Machine-learning estimates, not calculations

formula  method  remark  work of separation [J/m²]
rhombohedral NaYS2(10-14)/cubic C(100)  ML-estimated r²SCAN+rVV10  -  0.76
orthorhombic TiGe2(010)/orthorhombic Cu2GeTe3(010)  ML-estimated r²SCAN+rVV10  -  1.04
Al3Sc(111) on a N-terminated TaN(0001) (tungsten carbide type) substrate  ML-estimated r²SCAN+rVV10  this method has passed no lab check, and failed one on pairs that react  4.92
cubic ErMg(110)/hexagonal ThNi2(10-11)  ML-estimated r²SCAN+rVV10  -  2.61
rhombohedral Bi4Se3(0001)/W(100) [Pm-3n]  ML-estimated r²SCAN+rVV10  -  2.55
monoclinic ZrMo2O8(001)/cubic HgF2(110)  ML-estimated r²SCAN+rVV10  -  0.7
cubic ScF3(110)/monoclinic Al2O3(100)  ML-estimated r²SCAN+rVV10  -  0.88
cubic Ni(111)/hexagonal Zr2InN(0001)  ML-estimated r²SCAN+rVV10  -  5
monoclinic NbAs2(10-1)/hexagonal YCu5(0001)  ML-estimated r²SCAN+rVV10  -  2.48
cubic LaSe(100)/cubic V(100)  ML-estimated r²SCAN+rVV10  -  1.86
cubic Pd(110)/cubic Ni(100)  ML-estimated r²SCAN+rVV10  -  3.66
hexagonal AlTi4N3(0001)/orthorhombic InS(010)  ML-estimated r²SCAN+rVV10  this method failed a lab check: work of separation  3.86
tetragonal MnIr(101)/hexagonal SrAgP(10-10)  ML-estimated r²SCAN+rVV10  this method failed a lab check: work of separation  1.83
I41md TaAs(101) on P4/mbm Mo3B2(201)  ML-estimated r²SCAN+rVV10  -  3.68
tetragonal ZrS(001)/orthorhombic PdGe(101)  ML-estimated r²SCAN+rVV10  -  0.91
orthorhombic SrRuO3(010)/hexagonal FeSn(10-10)  ML-estimated r²SCAN+rVV10  -  2.14